## GeS in Pnma, T = 300 K
ML-r2SCAN+rVV10 results
percent of lattice heat conduction due to interband phonon tunneling: 1.6

## LaVNiO6 in Pmna, T = 300 K
ML-r2SCAN+U results
percent of lattice heat conduction due to interband phonon tunneling: 9.1

## Mg2Rh3CrS8 in R-3m, at 300 K
ML-DFT (r2SCAN) results
percent of lattice heat conduction due to interband phonon tunneling: 1.1

## Rb3Li4ScZnP4 in R3m, T = 300 K
ML-r2SCAN+rVV10 results
percent of lattice heat conduction due to interband phonon tunneling: 9.4

## Be2SnSiN4 in I-4, T = 300 K
ML-DFT (r2SCAN) results
percent of lattice heat conduction due to interband phonon tunneling: 0.3

## Fe2BeGeTe4 in I-4, at 300 K
ML-r2SCAN+rVV10 results
percent of lattice heat conduction due to interband phonon tunneling: 0.7

## Ca6PtAu2CO13 in Fm-3m, T = 300 K
ML-DFT (r2SCAN) results
percent of lattice heat conduction due to interband phonon tunneling: 11.8

## SrAgGaSe3 in P21/m, T = 300 K
ML-r2SCAN+rVV10 results
percent of lattice heat conduction due to interband phonon tunneling: 20.5

## CaZnOS in P63mc, T = 300 K
ML-DFT (r2SCAN) results
percent of lattice heat conduction due to interband phonon tunneling: 2.1

## Sm3In2GaO9 in P-42m, T = 300 K
ML-DFT (r2SCAN) results
percent of lattice heat conduction due to interband phonon tunneling: 17.8

## WTeO6 in Fm-3m, T = 300 K
ML-DFT (r2SCAN) results
percent of lattice heat conduction due to interband phonon tunneling: 2.2

## BaLa2(SeO4)4 in Cmc21, at 300 K
ML-DFT (r2SCAN) results
percent of lattice heat conduction due to interband phonon tunneling: 46.5

## Nb2TeO8 in C2/m, T = 300 K
ML-DFT (r2SCAN) results
percent of lattice heat conduction due to interband phonon tunneling: 3.6

## Ga3VO7 in R3, at 300 K
ML-r2SCAN+U results
percent of lattice heat conduction due to interband phonon tunneling: 18.3

## Be3Zn5Ge6Sb2As12 in I-4, T = 300 K
ML-DFT (r2SCAN) results
percent of lattice heat conduction due to interband phonon tunneling: 1.6

## Mg4ZnO5 in C2/m, T = 300 K
ML-r2SCAN+rVV10 results
percent of lattice heat conduction due to interband phonon tunneling: 4.0

## Sr2GaNbO6 in Fm-3m, T = 300 K
ML-r2SCAN+U results
percent of lattice heat conduction due to interband phonon tunneling: 10.9

## Li2GeSeS2 in Cmc21, T = 300 K
ML-r2SCAN+rVV10 results
percent of lattice heat conduction due to interband phonon tunneling: 2.2

## ZnMg2V2O8 in P1, T = 300 K
ML-DFT (r2SCAN) results
percent of lattice heat conduction due to interband phonon tunneling: 16.1

## Ba4CoNbO8 in Cmmm, at 300 K
ML-r2SCAN+U results
percent of lattice heat conduction due to interband phonon tunneling: 7.3

## Cu2Tl2PS3 in P21/c, at 300 K
ML-DFT (r2SCAN) results
percent of lattice heat conduction due to interband phonon tunneling: 36.9

## Gd(SeO3)Cl in Pnma, T = 300 K
ML-DFT (r2SCAN) results
percent of lattice heat conduction due to interband phonon tunneling: 14.7

## FrCsBaSrF6 in P21/c, T = 300 K
ML-DFT (r2SCAN) results
percent of lattice heat conduction due to interband phonon tunneling: 37.7

## LaBi6SbS12 in P21/m, T = 300 K
ML-r2SCAN+rVV10 results
percent of lattice heat conduction due to interband phonon tunneling: 33.9

## Mg2Cu3Sn3Ge2F30 in P-1, T = 300 K
ML-DFT (r2SCAN) results
percent of lattice heat conduction due to interband phonon tunneling: 28.3

## Ba2RhF7 in P21/c, at 300 K
ML-DFT (r2SCAN) results
percent of lattice heat conduction due to interband phonon tunneling: 31.5

## BaMg2Ga2N4 in Cm, T = 300 K
ML-DFT (r2SCAN) results
percent of lattice heat conduction due to interband phonon tunneling: 2.5

## Hf2Zn2CdTe4O3 in C2/c, T = 300 K
ML-r2SCAN+rVV10 results
percent of lattice heat conduction due to interband phonon tunneling: 9.1

## SrGa12O19 in P63mc, at 300 K
ML-DFT (r2SCAN) results
percent of lattice heat conduction due to interband phonon tunneling: 39.9

## Mn3PtS8 in R-3m, T = 300 K
ML-r2SCAN+rVV10 results
percent of lattice heat conduction due to interband phonon tunneling: 0.6

## BaMnFe4O8 in R3m, at 300 K
ML-r2SCAN+U results
percent of lattice heat conduction due to interband phonon tunneling: 10.7

## LiAgF4 in I4/mcm, T = 300 K
ML-DFT (r2SCAN) results
percent of lattice heat conduction due to interband phonon tunneling: 16.9